According to ML-r2SCAN+SOC, trigonal Cl6RbThTl (space group P-31c, #163) has a r2SCAN gap with the coupling of 4.48 eV.